Surrogate-model predictions

Calculations on C2/c Ta6S(001) on I4/mmm MoSi2(101) with ML-estimated r2SCAN+rVV10 yield an interfacial work of separation of 4.6 J m⁻². With ML-estimated r2SCAN+rVV10, we obtain for R-3m KDyS2 (0001) with a P4/mmm PdHg (111) overlayer (remark: this method failed a lab check: work of separation) an interfacial work of separation of 0.4 J m⁻². Calculations on I4/mmm TiGa3 (001) with a Fm-3m NbC (100) overlayer with ML-estimated r2SCAN+rVV10 yield an interfacial work of separation of 2.4 J m⁻². With ML-estimated r2SCAN+rVV10, we obtain for P-3m1 CaCd2As2 (0001) with an I4_1/amd WB (001) overlayer (remark: this method failed a lab check: work of separation) an interfacial work of separation of 1.2 J m⁻². Calculations on Pm-3m ScF3 (100) with a Fm-3m Ba2MgWO6 (100) overlayer with ML-estimated r2SCAN+rVV10 yield an interfacial work of separation of 1.9 J m⁻². With ML-estimated r2SCAN+rVV10, we obtain for Pm-3m Ba3SnO(110) on P63/mmc Nb2GaC(0001) an interfacial work of separation of 1.6 J m⁻². Calculations on Fm-3m KF (100) with a Cmcm TiSi2 (010) overlayer with ML-estimated r2SCAN+rVV10 (remark: this method failed a lab check: work of separation) yield an interfacial work of separation of 0.4 J m⁻². Calculations on Pca21 ZrO2(110) on Pnnm OsP2(010) with ML-estimated r2SCAN+rVV10 yield an interfacial work of separation of 1.4 J m⁻². Calculations on Fd-3m TiW(110) [bcc (110)] on P4/nmm LaOF(101) with ML-estimated r2SCAN+rVV10 (remark: this method failed a lab check: work of separation) yield an interfacial work of separation of 1.4 J m⁻². With ML-estimated r2SCAN+rVV10, we obtain for Pm-3m LaPd3 (111) with a Pm-3m YbIn (111) overlayer an interfacial work of separation of 2.4 J m⁻². Calculations on C2/m TiO(201) on I4/mmm Rb2HgO2(001) with ML-estimated r2SCAN+rVV10 (remark: this method failed a lab check: work of separation) yield an interfacial work of separation of 1.3 J m⁻². Calculations on Pnma NiGe (011) with a P-6m2 MoP (0001) overlayer with ML-estimated r2SCAN+rVV10 yield an interfacial work of separation of 4.2 J m⁻². With ML-estimated r2SCAN+rVV10, we obtain for Fm-3m NbC (100) with a P6_3/mmc Sr (10-11) overlayer an interfacial work of separation of 1.5 J m⁻². Calculations on Pmc2_1 InGaN2 (100) [wurtzite (11-20)] with an I-4 ZnIn2Se4 (100) overlayer with ML-estimated r2SCAN+rVV10 yield an interfacial work of separation of 0.6 J m⁻². With ML-estimated r2SCAN+rVV10, we obtain for I4/mmm NbGa3(101) on P-3m1 PtSe2(0001) an interfacial work of separation of 1.1 J m⁻². Calculations on the Ca (111)/Ta-terminated TaN (0001) (tungsten carbide type) interface with ML-estimated r2SCAN+rVV10 (remark: this method has passed no lab check, and failed one on pairs that react) yield an interfacial work of separation of 2.6 J m⁻². With ML-estimated r2SCAN+rVV10, we obtain for Im-3m Na (100) with a P6_3/mmc Ti (10-10) overlayer an interfacial work of separation of 1.1 J m⁻². Calculations on R-3c LaCuO3 (10-14) with a Cmce CoGe2 (201) overlayer with ML-estimated r2SCAN+rVV10 yield an interfacial work of separation of 2.1 J m⁻². Calculations on the Pb (111)/CrB-structured TaB (111) interface with ML-estimated r2SCAN+rVV10 (remark: this method has passed no lab check, and failed one on pairs that react) yield an interfacial work of separation of 1.9 J m⁻². With ML-estimated r2SCAN+rVV10, we obtain for Fm-3m CaF2 (111) with a Pnma SrZnO2 (001) overlayer an interfacial work of separation of 1.4 J m⁻². With ML-estimated r2SCAN+rVV10, we obtain for Pm-3m ScPt (110) with a P-62m Pd2Si (10-10) overlayer an interfacial work of separation of 3 J m⁻². With ML-estimated r2SCAN+rVV10, we obtain for P-3m1 CaMg2N2 (0001) with a Pm-3m TaIr3 (111) overlayer (remark: this method failed a lab check: work of separation) an interfacial work of separation of 2 J m⁻². Calculations on P6/mmm TaB2 (10-11) with a P6_322 Ni3N (10-11) overlayer with ML-estimated r2SCAN+rVV10 yield an interfacial work of separation of 4.6 J m⁻². Calculations on Fm-3m KCl (110) with a R-3m RbTbS2 (10-14) overlayer with ML-estimated r2SCAN+rVV10 yield an interfacial work of separation of 0.4 J m⁻².